Estimates, from a fitted model

Columns: ML-estimated average volume per atom [Å³ per atom]; ML-estimated enthalpy of formation ΔH_f [eV/atom]
UCoSi2 | 15.9 -0.58
Pu3Cu22 | 13.9 -0.07
Np3Ga2P3H6O9 | 12.6 -1.9
BaU3H4O12 | 13.5 -2.7
H7C6UICl2O3 | 14.7 -0.67
UV2H10CO11 | 9.7 -1.7
Ce2Pd2Th | 26 -0.65
BaUOF4 | 15.7 -4.0